Y0.5Bi0.5ScO3/LaScO3 on PbZr0.25Ti0.75O3(001) / an ML model of a dielectric-dependent hybrid + SOC (remark: this method failed a lab check) / conduction band discontinuity ΔE_c (positive if higher in LaScO3) 1.1 eV
DyBi2O4Br (space group P4/mmm), at 300 K / ML-r²SCAN / isotopically pure lattice thermal conductivity 7 W/(m K)
(001) Ag2GaRu surface (space group P21) / ML-r²SCAN+rVV10 / surface formation energy 1.3 J/m^2
WHf(SbO3)2 (space group R-3) / ML-r²SCAN+U / elastic shear modulus 45 GPa